Values estimated by a neural network for possibly hypothetical materials.

At the ML-r²SCAN with HSE06 band edges level, ruthenium incorporated on the oxygen sublattice (Ru_O) in Na4GeO3 (Cc) (remark: further charges may be stable) shows a (+1/0) donor level above the valence band of 0.88 eV.
According to ML-HSE06, a missing sulfur atom (V_S) in ZrSnS3 (Pnma) (remark: further charges may be stable) has a (+1/0) donor level above the valence band of 1.11 eV.